{"compound": "amorphous Lu0.62Al0.38Ox", "method": "ML-r²SCAN", "remark": "a learned potential made the glass", "static relative permittivity": 12.7}
{"compound": "amorphous Zr0.64Ti0.25Si0.11Ox", "method": "ML-r²SCAN", "remark": "a learned potential made the glass", "static relative permittivity": 21.6}
{"compound": "amorphous B46N42C4H8 at 3.013 g/cm³", "method": "ML-r²SCAN", "remark": "a learned potential made the glass", "static relative permittivity": 8.5}
{"compound": "amorphous Ge0.74Zn0.22Hf0.04O1.78", "method": "ML-r²SCAN", "remark": "a learned potential made the glass", "static relative permittivity": 8.4}
{"compound": "amorphous silicon magnesium boron oxynitride (Si0.5Mg0.44B0.06O0.813N0.478)", "method": "ML-r²SCAN", "remark": "a learned potential made the glass", "static relative permittivity": 8.3}
{"compound": "amorphous silicon boron lanthanum oxynitride (Si0.59B0.24La0.17O1.093N0.468)", "method": "ML-r²SCAN", "remark": "a learned potential made the glass", "static relative permittivity": 8.5}
{"compound": "amorphous silicon tellurium zirconium oxynitride (Si0.69Te0.24Zr0.07O1.53N0.313)", "method": "ML-r²SCAN", "remark": "a learned potential made the glass", "static relative permittivity": 7.45}
{"compound": "amorphous Mo97Al3 oxynitride with 58% N", "method": "ML-r²SCAN", "remark": "a learned potential made the glass", "static relative permittivity": 22.6}